Learned estimates of DFT results for materials that may not exist (not first-principles results).

ML-r2SCAN predicts that the (001) surface of GeLa8Zn2 (space group C2/m) has a surface energy σ of 0.79 J m-2.
ML-r²SCAN+U gives Cr2GaO7Sr2Y (space group Ima2) an average electron effective mass of 0.70 m_e.